## Ge₀.₆₈₇₅Si₀.₃₁₂₅/AlSb₀.₃₇₅P₀.₆₂₅ heterojunction (substrate: Ge(110))
ML-HSE06+SOC results
remark: this method failed a lab check
barrier height for electrons going from Si₀.₃₁₂₅Ge₀.₆₈₇₅ to AlP₀.₆₂₅Sb₀.₃₇₅: -0.2 eV

## Ge/Ga₀.₆₈₇₅In₀.₃₁₂₅As heterojunction (substrate: GaAs(001))
ML-HSE06+SOC results
remark: this method failed a lab check
barrier height for electrons going from Ge to In₀.₃₁₂₅Ga₀.₆₈₇₅As: -0.3 eV

## GaSb₀.₆₂₅As₀.₃₇₅/Ga₀.₆₂₅In₀.₃₇₅As heterojunction (substrate: In₀.₃₇₅Ga₀.₆₂₅P(001))
ML-HSE06+SOC results
remark: this method failed a lab check
barrier height for electrons going from GaAs₀.₃₇₅Sb₀.₆₂₅ to In₀.₃₇₅Ga₀.₆₂₅As: -0.5 eV

## In0.5Ga0.5As/In0.375Ga0.625As0.5Sb0.5 on InAs0.875P0.125(001)
ML-HSE06+SOC results
remark: this method failed a lab check
barrier height for electrons going from In₀.₅Ga₀.₅As to In₀.₃₇₅Ga₀.₆₂₅As₀.₅Sb₀.₅: 0.3 eV

## In₀.₅₆₂₅Al₀.₄₃₇₅As₀.₄₃₇₅Sb₀.₅₆₂₅/Al₀.₁₂₅In₀.₈₇₅As heterojunction (substrate: InP(001))
ML-HSE06+SOC results
remark: this method failed a lab check
barrier height for electrons going from In₀.₅₆₂₅Al₀.₄₃₇₅As₀.₄₃₇₅Sb₀.₅₆₂₅ to In₀.₈₇₅Al₀.₁₂₅As: -0.7 eV

## GaSb₀.₈₁₂₅As₀.₁₈₇₅/GaSb₀.₁₂₅As₀.₈₇₅ heterojunction (substrate: In₀.₂₅Al₀.₇₅As₀.₂₅P₀.₇₅(001))
ML-HSE06+SOC results
remark: this method failed a lab check
barrier height for electrons going from GaAs₀.₁₈₇₅Sb₀.₈₁₂₅ to GaAs₀.₈₇₅Sb₀.₁₂₅: -0.2 eV

## Ga₀.₆₈₇₅In₀.₃₁₂₅Sb/In₀.₃₇₅Al₀.₆₂₅As₀.₅₆₂₅Sb₀.₄₃₇₅ heterojunction (substrate: GaSb(001))
ML-HSE06+SOC results
remark: this method failed a lab check
barrier height for electrons going from In₀.₃₁₂₅Ga₀.₆₈₇₅Sb to In₀.₃₇₅Al₀.₆₂₅As₀.₅₆₂₅Sb₀.₄₃₇₅: 0.2 eV

## AlSb₀.₅P₀.₅/AlSb₀.₅₆₂₅As₀.₄₃₇₅ heterojunction (substrate: AlAs₀.₅₅Sb₀.₄₅(001))
ML-HSE06+SOC results
remark: this method failed a lab check
barrier height for electrons going from AlP₀.₅Sb₀.₅ to AlAs₀.₄₃₇₅Sb₀.₅₆₂₅: 0.3 eV

## In₀.₁₈₇₅Ga₀.₈₁₂₅P₀.₅Sb₀.₅/In₀.₃₁₂₅Ga₀.₆₈₇₅As₀.₁₈₇₅P₀.₈₁₂₅ heterojunction (substrate: Al₀.₅Ga₀.₅P(001))
ML-HSE06+SOC results
remark: this method failed a lab check
barrier height for electrons going from In₀.₁₈₇₅Ga₀.₈₁₂₅P₀.₅Sb₀.₅ to In₀.₃₁₂₅Ga₀.₆₈₇₅As₀.₁₈₇₅P₀.₈₁₂₅: 0.2 eV

## ZnTe₀.₄₃₇₅S₀.₅₆₂₅/Ge₀.₂₈₁₂₅Si₀.₇₁₈₇₅ heterojunction (substrate: InP(001))
ML-HSE06+SOC results
remark: this method failed a lab check
barrier height for electrons going from ZnS₀.₅₆₂₅Te₀.₄₃₇₅ to Si₀.₇₁₈₇₅Ge₀.₂₈₁₂₅: -0.8 eV

## ZnSe₀.₂₅S₀.₇₅/Ga₀.₃₁₂₅Al₀.₆₈₇₅As heterojunction (substrate: Zn₀.₃₇₅Mg₀.₆₂₅S(001))
ML-HSE06+SOC results
remark: this method failed a lab check
barrier height for electrons going from ZnS₀.₇₅Se₀.₂₅ to Al₀.₆₈₇₅Ga₀.₃₁₂₅As: 0.0 eV

## Sn₀.₁₂₅Ge₀.₈₇₅/Ge₀.₃₇₅Si₀.₆₂₅ heterojunction (substrate: GaAs(110))
ML-HSE06+SOC results
remark: this method failed a lab check
barrier height for electrons going from Ge₀.₈₇₅Sn₀.₁₂₅ to Si₀.₆₂₅Ge₀.₃₇₅: 0.0 eV